Machine-learning estimates, not calculations

film of P4/mmm FePt(101) on P2₁2₁2₁ Ag₂GeO₃(001) by ML-predicted r²SCAN+rVV10 (remark: this method failed a lab check: work of separation) → W_sep 2.17 J/m^2
film of P4₂/mnm SnO₂(101) on Pnna SnWO₄(010) by ML-predicted r²SCAN+rVV10 → W_sep 1 J/m^2
film of Pnma NiSi(001) on R3̄m PdCoO₂(011̄5) by ML-predicted r²SCAN+rVV10 → W_sep 3.36 J/m^2
P63/mmc Zr(0001) on Pm-3m TaIr3(111) by ML-predicted r²SCAN+rVV10 → W_sep 5.22 J/m^2
film of P6₃/mmc V₂AlC(0001) on Pnnm FeP₂(001) by ML-predicted r²SCAN+rVV10 (remark: this method failed a lab check: work of separation) → W_sep 5.01 J/m^2
Pt₃Sn(111) bonded to HfC(110) by ML-predicted r²SCAN+rVV10 (remark: this method has passed no lab check, and failed one on pairs that react) → W_sep 4.09 J/m^2
film of I4/mmm In(101) on Cmcm Sr₃Sn₂O₇(100) by ML-predicted r²SCAN+rVV10 (remark: this method failed a lab check: work of separation) → W_sep 0.75 J/m^2
film of R3̄m As(0001) on Fm3̄m Ag(111) by ML-predicted r²SCAN+rVV10 → W_sep 1.02 J/m^2
film of P4/nmm ZrSiSe(001) on Pnma Ni₂Si(001) by ML-predicted r²SCAN+rVV10 → W_sep 1.19 J/m^2
film of R3̄m TlBiS₂(0001) on Fm3̄m PbS(111) by ML-predicted r²SCAN+rVV10 → W_sep 0.79 J/m^2
P63/mmc Tc(10-10) on P63/mmc V2AlC(0001) by ML-predicted r²SCAN+rVV10 → W_sep 5.55 J/m^2
film of Pbam Y₄C₅(100) on P1̄ Fe₃Al₂Si₃(001) by ML-predicted r²SCAN+rVV10 (remark: this method failed a lab check: work of separation) → W_sep 2.43 J/m^2
film of F4̄3m InP(110) on C2/m BiSe₂(100) by ML-predicted r²SCAN+rVV10 → W_sep 0.88 J/m^2
Pm-3m NdHg(100) on Fm-3m NbN(100) by ML-predicted r²SCAN+rVV10 → W_sep 2.06 J/m^2
film of I4/mcm Fe₂B(101) on P3̄m1 CaMg₂As₂(101̄1) by ML-predicted r²SCAN+rVV10 (remark: this method failed a lab check: work of separation) → W_sep 1.38 J/m^2
film of I4/mcm Ta₂B(001) on P6/mmm YbSi₂(112̄1) by ML-predicted r²SCAN+rVV10 → W_sep 3.59 J/m^2